## Al6Cd4O13 (space group Iba2)
ML-evGW0 results
estimated E_gap: 4.61 eV

## AlHf2 (space group Pnma)
ML-HSE06 results
estimated E_gap: 0.00 eV

## ZrMg2LaN4 (space group Pmn21)
ML-HSE06 results
estimated E_gap: 0.21 eV

## Rb3Li4SbTe8 (space group R-3m)
ML-HSE06 results
estimated E_gap: 0.80 eV

## Ga4SnS7 (space group Pmn21)
ML-GW (G0W0 from r²SCAN) results
estimated E_gap: 3.94 eV

## PaSrTl2Br8 (space group P2/m)
ML-HSE06 results
estimated E_gap: 3.14 eV

## ZrInCuSe3 (space group P21/m)
ML-HSE06 results
estimated E_gap: 0.85 eV

## PbCuKBr6 (space group C2)
ML-HSE06 results
estimated E_gap: 1.30 eV

## Ba3Al2P4 (space group Pnnm)
ML-HSE06 results
estimated E_gap: 1.40 eV

## CrTiSe2 (space group P-3m1)
ML-HSE06 results
estimated E_gap: 0.00 eV

## MgSiO3 (space group P63/mmc)
ML-DD-RSH-CAM results
estimated E_gap: 7.75 eV

## Be4Si2O7(OH)2 (space group Cmc21)
ML-HSE06 results
estimated E_gap: 7.84 eV

## HgMg2Te2Se (space group Cmc21)
ML-HSE06 results
estimated E_gap: 2.14 eV

## MnLa3SiS7 (space group P63)
ML-HSE06 results
estimated E_gap: 1.11 eV

## C12H10Cl2N4Zn (space group C2/c)
ML-HSE06 results
estimated E_gap: 4.08 eV

## Ba5Sc2Si2BiAs5 (space group P-1)
ML-HSE06 results
estimated E_gap: 0.91 eV

## Sn12Ge11TeO48 (space group P1)
ML-HSE06 results
estimated E_gap: 1.84 eV

## Ga3InO6 (space group P1)
ML-HSE06 results
estimated E_gap: 3.62 eV

## MnTi5N6 (space group C2/m)
ML-HSE06 results
estimated E_gap: 0.00 eV

## Cr2MnSnO6 (space group R3)
ML-HSE06 results
estimated E_gap: 3.45 eV

## Sn4Co4Cd3Ca3Sb8 (space group P63mc)
ML-HSE06 results
estimated E_gap: 0.08 eV

## TcZrSe4 (space group Pmma)
ML-HSE06 results
estimated E_gap: 0.42 eV

## ThSe2 (space group P-3m1)
ML-HSE06+D3 results
estimated E_gap: 2.73 eV

## AlLa3Se6 (space group Cmc21)
ML-HSE06 results
estimated E_gap: 2.71 eV